A fitted model's guesses for materials that may not exist

Q: What does ML-HSE06 give for monoclinic RbZnGeCl5 [C2/c]?
A: The estimated band gap is 4.16 eV.